Surrogate-model predictions

| crystal | theory | remark | work of separation [J/m²] |
|---|---|---|---|
| full-Heusler Co$_2$FeAl(111) with a TiSi$_2$(001) [Fddd] overlayer | ML-r²SCAN+rVV10 | - | 4.4 |
| MAX-phase V$_2$GaC(10$\bar{1}$0) with an orthorhombic Cr$_3$C$_2$(101) overlayer | ML-r²SCAN+rVV10 | - | 4.6 |
| Im-3m Ta(110) on I4/mmm Rb2HgO2(001) | ML-r²SCAN+rVV10 | this method failed a lab check: work of separation | 0.3 |
| trigonal SrZn$_2$P$_2$(0001) with a hexagonal CdS(10$\bar{1}$0) overlayer | ML-r²SCAN+rVV10 | - | 0.9 |
| R-3c PrAlO3(11-20) on F-43m AlSb(110) | ML-r²SCAN+rVV10 | - | 1.2 |
| ilmenite-type CaSnO$_3$(10$\bar{1}$4) with a NaCl-type NaI(110) overlayer | ML-r²SCAN+rVV10 | - | 0.6 |
| Pmn21 WTe2(001) on Fm-3m Al(100) | ML-r²SCAN+rVV10 | - | 0.4 |
| Ta-ended Ta$_2$B(001)/Pt$_3$Sn(111) interface | ML-r²SCAN+rVV10 | this method has passed no lab check, and failed one on pairs that react | 4.8 |
| LiTaO$_3$(11$\bar{2}$0)/Pb(001) interface | ML-r²SCAN+rVV10 | this method failed a lab check: a work of adhesion's change between two substrates | 0.4 |
| orthorhombic Ta$_5$B$_6$(010) with a tetragonal Mo$_5$Si$_3$(101) overlayer | ML-r²SCAN+rVV10 | - | 5.5 |
| P4/mmm TiAlN2(110) [rock salt (100)] on Fm-3m Ir(110) | ML-r²SCAN+rVV10 | - | 3.3 |
| orthorhombic Ca$_3$VN$_3$(001) with a hexagonal LaCu$_2$(10$\bar{1}$1) overlayer | ML-r²SCAN+rVV10 | this method failed a lab check: work of separation | 1.6 |
| P6222 NbSi2(0001) on Fm-3m Pd(111) | ML-r²SCAN+rVV10 | - | 4.9 |
| Fd-3m Bi2Ir2O7(110) on F-43m GaSb(110) | ML-r²SCAN+rVV10 | this method failed a lab check: work of separation | 1.1 |
| R32 Ni3Se2(01-12) on Pm-3m SrMg(110) | ML-r²SCAN+rVV10 | - | 2 |
| Cmcm Ta3N5(001) on Pnna BiTaO4(010) | ML-r²SCAN+rVV10 | - | 1.5 |
| CsCl-type YAg(111) with a CaF2-type NiSi$_2$(111) overlayer | ML-r²SCAN+rVV10 | - | 2.5 |
| orthorhombic MgTi$_2$O$_5$(110) with a tetragonal TiGa$_3$(112) overlayer | ML-r²SCAN+rVV10 | this method failed a lab check: work of separation | 1.3 |
| RuAl(110) on YB6(111) (calcium hexaboride structure) | ML-r²SCAN+rVV10 | this method has passed no lab check, and failed one on pairs that react | 2.9 |
| orthorhombic SrHfO$_3$(101) with a tetragonal PbF$_4$(001) overlayer | ML-r²SCAN+rVV10 | - | 1.5 |
| rhombohedral BaTiF$_6$(01$\bar{1}$2) with a TiSi$_2$(010) [Cmcm] overlayer | ML-r²SCAN+rVV10 | this method failed a lab check: work of separation | 1 |
| hexagonal Tm(0001) with a hexagonal Ta$_2$GaC(0001) overlayer | ML-r²SCAN+rVV10 | - | 3.8 |
| face-centered cubic Pt(110) with a CsCl-type HoRh(110) overlayer | ML-r²SCAN+rVV10 | - | 4.5 |
| cubic MgRh$_2$O$_4$(100) with a tetragonal Mo$_2$N(001) overlayer | ML-r²SCAN+rVV10 | this method failed a lab check: work of separation | 3.5 |